SnZr2Ge2Te (space group No. 63) | ML-r²SCAN | bare conduction-electron plasma energy Ep: 3.01 eV
Cu2AgZn2 (space group C2/m) | ML-r²SCAN | bare conduction-electron plasma energy Ep: 8.88 eV
Ti2Ta2Ni (space group I4/mmm) | ML-r²SCAN | bare conduction-electron plasma energy Ep: 4.84 eV
Li5Ge2Sn (space group Pbam) | ML-r²SCAN | bare conduction-electron plasma energy Ep: 3.78 eV
Ni2ZnGa (space group Fm-3m) | ML-r²SCAN | bare conduction-electron plasma energy Ep: 7.15 eV
In6Sc8Mg4Nd9 (space group No. 87) | ML-r²SCAN | bare conduction-electron plasma energy Ep: 1.57 eV
InSc (space group No. 221) | ML-r²SCAN | bare conduction-electron plasma energy Ep: 3.72 eV
Hf3Ti6P2Ir12W (space group Amm2) | ML-r²SCAN | bare conduction-electron plasma energy Ep: 2.61 eV
EuScY2O (space group No. 123) | ML-r²SCAN | bare conduction-electron plasma energy Ep: 2.01 eV
MnV2Ni (space group Pm) | ML-r²SCAN | bare conduction-electron plasma energy Ep: 3.35 eV
Cu5V2Ta (space group No. 139) | ML-r²SCAN | bare conduction-electron plasma energy Ep: 3.73 eV
In5NiLa3 (space group No. 189) | ML-r²SCAN | bare conduction-electron plasma energy Ep: 2.20 eV
ReSc2B6 (space group No. 55) | ML-r²SCAN | bare conduction-electron plasma energy Ep: 2.41 eV
In6GaCa2 (space group No. 12) | ML-r2SCAN+rVV10 | bare conduction-electron plasma energy Ep: 5.26 eV
Zn3LaCa2 (space group No. 65) | ML-r²SCAN | bare conduction-electron plasma energy Ep: 3.56 eV
AlCu10Ca (space group No. 47) | ML-r²SCAN | bare conduction-electron plasma energy Ep: 5.84 eV